Surrogate-model predictions

Im-3m Ra(110) on Pm-3n Cr3Si(110) by surrogate r2SCAN+rVV10 → interface separation energy 1.85 J/m2
Fm-3m AgCl(100) deposited on Pnma GdScO3(001) by surrogate r2SCAN+rVV10 → interface separation energy 0.98 J/m2
Fd-3m LaNi2(100) deposited on I-4 ZnGa2Te4(100) by surrogate r2SCAN+rVV10 (remark: this method failed a lab check: work of separation) → interface separation energy 2.01 J/m2
F-43m BP(110) deposited on Pnma SnSe(100) by surrogate r2SCAN+rVV10 → interface separation energy 0.8 J/m2
Fm-3m Th(100) deposited on Pca21 ZrO2(110) by surrogate r2SCAN+rVV10 (remark: this method failed a lab check: work of separation) → interface separation energy 1.91 J/m2
P6422 TaSi2(10-11) deposited on Pm-3m TmIn3(100) by surrogate r2SCAN+rVV10 → interface separation energy 2.36 J/m2
Pmmn Cu3Ge(100) deposited on P312 SrGeTeO6(0001) by surrogate r2SCAN+rVV10 (remark: this method failed a lab check: work of separation) → interface separation energy 0.45 J/m2
P-62m TaN(10-11) deposited on P4/mmm TlAlF4(001) by surrogate r2SCAN+rVV10 (remark: this method failed a lab check: work of separation) → interface separation energy 0.5 J/m2
I41md TaAs(001) deposited on R-3 BaSnF6(11-20) by surrogate r2SCAN+rVV10 (remark: this method failed a lab check: work of separation) → interface separation energy 0.17 J/m2
P63/mmc Pt2Si3(10-10) on P4/nmm LaOF(001) by surrogate r2SCAN+rVV10 (remark: this method failed a lab check: work of separation) → interface separation energy 1.04 J/m2
Pmmn Cu3Ge(001) on Cmcm YSi(010) by surrogate r2SCAN+rVV10 → interface separation energy 2.62 J/m2
Pd(111)/calcite-type MgCO3(10−14) stack by surrogate r2SCAN+rVV10 (remark: this method failed a lab check: a work of adhesion's change between two substrates) → work of interfacial separation per unit area 0.66 J/m2